Estimates for ideal, clean interfaces

| Formula | Theory | Remark | Work per unit area to separate the interface into two free surfaces [J/m²] |
|---|---|---|---|
| Pd7Se2(10-1) [P21/c] grown on LaRu2(100) [Fd-3m] | ML-r2SCAN+rVV10 | - | 3.5 |
| R-3m KLaO2(10-14) on I41/a SrWO4(112) | ML-r2SCAN+rVV10 | - | 0.86 |
| RbI(110) [Fm-3m] grown on GaN(11-20) [P63mc] | ML-r2SCAN+rVV10 | - | 0.36 |
| LaZn(110) [Pm-3m] grown on LaRh2(110) [Fd-3m] | ML-r2SCAN+rVV10 | - | 3.14 |
| Hf2Te(001) [C2/m] grown on Cu3Au(100) [Pm-3m] | ML-r2SCAN+rVV10 | - | 1.88 |
| CuS(0001) [P63/mmc] grown on VB(111) [Cmcm] | ML-r2SCAN+rVV10 | - | 2.41 |
| Li2Se(110) [Fm-3m] grown on BaHBr(001) [P4/nmm] | ML-r2SCAN+rVV10 | - | 0.23 |
| PdCu3(100) [Pm-3m] grown on Nb3Pt(100) [Pm-3n] | ML-r2SCAN+rVV10 | - | 4.27 |
| ZrNi3(10-10) [P63/mmc] grown on B(10-11) [R-3m] | ML-r2SCAN+rVV10 | this method failed a lab check: work of separation | 4.75 |
| TbZn(100) [Pm-3m] grown on Ta2C(01-11) [P-3m1] | ML-r2SCAN+rVV10 | - | 3.16 |
| ErAs(100) [Fm-3m] grown on MoO2(010) [P21/c] | ML-r2SCAN+rVV10 | - | 1.3 |
| NbC(100) [Fm-3m] grown on Sr4As2O(101) [I4/mmm] | ML-r2SCAN+rVV10 | this method failed a lab check: work of separation | 0.84 |
| KSmS2(0001) [R-3m] grown on InN(0001)B [P63mc] | ML-r2SCAN+rVV10 | - | 0.96 |
| RuAl(110) [Pm-3m] grown on ZrN(100) [Fm-3m] | ML-r2SCAN+rVV10 | - | 2.85 |
| Nb2Se(100) [C2/m] grown on AuSn4(001) [Ccce] | ML-r2SCAN+rVV10 | - | 1.44 |
| Rh2P(100) [Fm-3m] grown on Ta2AlC(0001) [P63/mmc] | ML-r2SCAN+rVV10 | - | 6.28 |